U3AlAs (#221), neutral Al monovacancy, Al-rich by ML-r2SCAN+rVV10 => formation energy 2.58 eV
junction between Pb0.5Sr0.5SnO3 and AgSbO3 (substrate: LaScO3(001)) by an ML model of a dielectric-dependent hybrid + SOC (remark: this method failed a lab check) => electron barrier from the first layer into the second -2.09 eV
Ta5Sb4 on ZnO(0001) by ML-r2SCAN with HSE06 band edges (remark: this method failed a lab check) => electron barrier -0.63 eV
Fe2(C2O4)(HPO4)2·2H2O (#2), T/K = 300 by ML-r2SCAN+U+rVV10 => isotopically pure lattice thermal conductivity 2.73 W/(m K)